Estimated by a model fitted to DFT

At the ML-estimated r2SCAN+rVV10 level, Zr(10-10) (P63/mmc)/Fe2B(001) (I4/mcm) shows a work of separation of 4.2 J/m2. At the ML-estimated r2SCAN+rVV10 level, the Ir(111)/HfO2(001) (tetragonal zirconia type) interface (remark: this method failed a lab check: a work of adhesion's change between two substrates) shows a work of separation of 1.5 J/m2. According to ML-estimated r2SCAN+rVV10, TaNi2(001) (I4/mmm)/Al(110) (Fm-3m) has a work of separation of 3.9 J/m2. At the ML-estimated r2SCAN+rVV10 level, the Ce(001)/B-terminated CuAl2-structured W2B(001) interface (remark: this method has passed no lab check, and failed one on pairs that react) shows a work of separation of 3.7 J/m2. According to ML-estimated r2SCAN+rVV10, the AgMg(110)/B-terminated aluminium diboride-structured AlB2(0001) interface (remark: this method has passed no lab check, and failed one on pairs that react) has a work of separation of 2.4 J/m2. At the ML-estimated r2SCAN+rVV10 level, P-3m1 ZrTe2(0001) on P21/m NbSe3(10-1) shows a work of separation of 0.3 J/m2. At the ML-estimated r2SCAN+rVV10 level, PbSe(111) (Fm-3m)/Al5C3N(0001) (P63/mmc) shows a work of separation of 0.4 J/m2. At the ML-estimated r2SCAN+rVV10 level, P63/mmc Nb2AlC(0001) on Fd-3m YRh2(100) shows a work of separation of 4.4 J/m2. According to ML-estimated r2SCAN+rVV10, MoS2(0001) (R3m)/Ge(100) (Fd-3m) has a work of separation of 0.4 J/m2. According to ML-estimated r2SCAN+rVV10, HfGe2(010) (Cmcm)/Ba2SnO4(001) (I4/mmm) (remark: this method failed a lab check: work of separation) has a work of separation of 0.8 J/m2. At the ML-estimated r2SCAN+rVV10 level, MnO2(110) (P42/mnm)/CuInS2(101) (I-42d) shows a work of separation of 1.4 J/m2. At the ML-estimated r2SCAN+rVV10 level, Nd2O2Se(0001) (P-3m1)/AgCd2GaS4(010) (Pmn21) shows a work of separation of 0.9 J/m2. At the ML-estimated r2SCAN+rVV10 level, the Al(001)/fluorite-structured CeO2(110) interface (remark: this method failed a lab check: a work of adhesion's change between two substrates) shows a work of separation of 1.7 J/m2. At the ML-estimated r2SCAN+rVV10 level, Au(111) (Fm-3m)/Ba5Ta4O15(0001) (P-3m1) (remark: this method failed a lab check: work of separation) shows a work of separation of 0.6 J/m2. According to ML-estimated r2SCAN+rVV10, YPt3(100) (Pm-3m)/PtP2(100) (Pa-3) (remark: this method failed a lab check: work of separation) has a work of separation of 3.5 J/m2. At the ML-estimated r2SCAN+rVV10 level, Fm-3m ScSe(100) on Pnma Ba3GeO(010) (remark: this method failed a lab check: work of separation) shows a work of separation of 0.8 J/m2. At the ML-estimated r2SCAN+rVV10 level, Fm-3m Pt(111) on P-3m1 Cs2PtC2(11-20) (remark: this method failed a lab check: work of separation) shows a work of separation of 1.5 J/m2. At the ML-estimated r2SCAN+rVV10 level, Fd-3m YIr2(110) on P21/m HfSe3(10-1) (remark: this method failed a lab check: work of separation) shows a work of separation of 2.3 J/m2. According to ML-estimated r2SCAN+rVV10, Ni(100) (Fm-3m)/AlInP2(001) (P-4m2) [zincblende (100)] (remark: this method failed a lab check: work of separation) has a work of separation of 2.9 J/m2. According to ML-estimated r2SCAN+rVV10, the Ni(111)/MnP-structured NiSi(011) interface (remark: this method has passed no lab check, and failed one on pairs that react) has a work of separation of 3.9 J/m2. According to ML-estimated r2SCAN+rVV10, HfO2(100) (P42/nmc)/Gd2Sn2O7(110) (Fd-3m) has a work of separation of 2 J/m2. According to ML-estimated r2SCAN+rVV10, RuAs2(101) (Pnnm)/CdO(100) (Fm-3m) has a work of separation of 1.1 J/m2. According to ML-estimated r2SCAN+rVV10, PtSn2(111) (Fm-3m)/Zn(0001) (P63/mmc) has a work of separation of 1.1 J/m2. According to ML-estimated r2SCAN+rVV10, Co(110) (Fm-3m)/Gd2BiO2(001) (I4/mmm) has a work of separation of 2.9 J/m2. According to ML-estimated r2SCAN+rVV10, KO(010) (Cmce)/TlInS2(0001) (P63/mmc) has a work of separation of 0.3 J/m2. According to ML-estimated r2SCAN+rVV10, FeAl3Si2(001) (Pbcn)/Ba2CaWO6(110) (I4/m) (remark: this method failed a lab check: work of separation) has a work of separation of 2.4 J/m2. According to ML-estimated r2SCAN+rVV10, F-43m CdTe(110) on C2/c SrGa4O7(001) has a work of separation of 0.9 J/m2. At the ML-estimated r2SCAN+rVV10 level, ScRh3(110) (Pm-3m)/RbYS2(11-20) (R-3m) (remark: this method failed a lab check: work of separation) shows a work of separation of 1.5 J/m2. According to ML-estimated r2SCAN+rVV10, Co(0001) on HfO2(110) (polar orthorhombic hafnia structure) (remark: this method failed a lab check: a work of adhesion's change between two substrates) has a work of separation of 1.8 J/m2. According to ML-estimated r2SCAN+rVV10, TaAs(001) (I41md)/OsSi(100) (P213) (remark: this method failed a lab check: work of separation) has a work of separation of 5.6 J/m2. At the ML-estimated r2SCAN+rVV10 level, Ni(111) on GeO2(110) (rutile structure) (remark: this method failed a lab check: a work of adhesion's change between two substrates) shows a work of separation of 1.5 J/m2. According to ML-estimated r2SCAN+rVV10, Pd(110) (Fm-3m)/ZrSiS(001) (P4/nmm) has a work of separation of 1.9 J/m2.